Machine-learning estimates, not calculations

Compound & Case & Method & Remark & E(4-/2-) - E_VBM [eV] \\
\hline
baddeleyite-type HfO2 & silicon-on-oxygen substitution next to the oxygen self-interstitial & ML-predicted HSE06 & shallow levels aren't counted & 4.3 \\